formula; space group; case; theory; remark; E_f(defect) at EF = (EV + EC)/2 for the most favorable chemical potentials [eV]
Cu2GeS3 (copper germanium sulphide); Cc; hydrogen interstitial (H_i); an ML model of the study of a defect (r2SCAN, against HSE06's band edges); further charges may be stable; 1.7
GeO4Sn; Cmmm; titanium-for-germanium substitution (TiGe); an ML model of the study of a defect (r2SCAN, against HSE06's band edges, with one trapped carrier's self-interaction removed); further charges may be stable; 0.1